BNd3O9W (P63); ML-r2SCAN; maximum longitudinal piezoelectric voltage coefficient: 35 mV m/N
CsSb4F13 (I-4); ML-r2SCAN; maximum longitudinal piezoelectric voltage coefficient: 150 mV m/N
Sr3FeAsO7 (I4mm); ML-r²SCAN+U and HSE06; maximum longitudinal piezoelectric voltage coefficient: 79 mV m/N
AsNa2Ni2O8P (P-42m); ML-r²SCAN+U and HSE06; maximum longitudinal piezoelectric voltage coefficient: 31 mV m/N
BeMgTe2 (Pmc21); ML-r²SCAN+rVV10 and r²SCAN; maximum longitudinal piezoelectric voltage coefficient: 26 mV m/N
As2Ca2N2SiSn (I-4); ML-r2SCAN; maximum longitudinal piezoelectric voltage coefficient: 132 mV m/N
ordered Zn0.75Mg0.25Te (P-43m); ML-r2SCAN; maximum longitudinal piezoelectric voltage coefficient: 8 mV m/N
LaO12P4Rb (P21); ML-r2SCAN; maximum longitudinal piezoelectric voltage coefficient: 50 mV m/N
InLa3S6 (R3); ML-r2SCAN; maximum longitudinal piezoelectric voltage coefficient: 56 mV m/N
MgTe3Zn2 (Cmc21); ML-r2SCAN; maximum longitudinal piezoelectric voltage coefficient: 18 mV m/N
Hf2Ni4Sb4Ti (I-42m); ML-r2SCAN; maximum longitudinal piezoelectric voltage coefficient: 4 mV m/N
Ag2Ga2S3Se (C2); ML-r2SCAN; maximum longitudinal piezoelectric voltage coefficient: 72 mV m/N
Mg2(PO4)F (Pna21); ML-r2SCAN; maximum longitudinal piezoelectric voltage coefficient: 74 mV m/N
CrO6PPb (P1); ML-r²SCAN+U and HSE06; maximum longitudinal piezoelectric voltage coefficient: 95 mV m/N
HfSi3Ge2O12 (P1); ML-r2SCAN; maximum longitudinal piezoelectric voltage coefficient: 75 mV m/N
Na2GaAlS4 (I-4); ML-r²SCAN+rVV10 and r²SCAN; maximum longitudinal piezoelectric voltage coefficient: 174 mV m/N
O4ThTi (P1); ML-r2SCAN; maximum longitudinal piezoelectric voltage coefficient: 31 mV m/N
CaGeTe2 (R3m); ML-r²SCAN+rVV10 and r²SCAN; maximum longitudinal piezoelectric voltage coefficient: 123 mV m/N
BaCa2P5Sr (Cm); ML-r2SCAN; maximum longitudinal piezoelectric voltage coefficient: 22 mV m/N
Cd12GeMg4Se18 (R3m); ML-r²SCAN+rVV10 and r²SCAN; maximum longitudinal piezoelectric voltage coefficient: 74 mV m/N
CsCrP2SeS6 (C2); ML-r²SCAN+rVV10 and r²SCAN; maximum longitudinal piezoelectric voltage coefficient: 57 mV m/N
Li4Ga3Ge3O12Br (P-43n); ML-r2SCAN; maximum longitudinal piezoelectric voltage coefficient: 46 mV m/N
MgNi2P2Ti (I-42d); ML-r2SCAN; maximum longitudinal piezoelectric voltage coefficient: 11 mV m/N
GaO24P6Sb3 (R3); ML-r²SCAN+U and HSE06; maximum longitudinal piezoelectric voltage coefficient: 11 mV m/N